formula & method & remark & electron injection barrier [eV] \\
\hline
Hf3AlN(001) (Cmcm) deposited on WSe2(0001) (P63/mmc) & ML-r2SCAN+rVV10 with HSE06 band edges & this method failed a lab check & 0.5 \\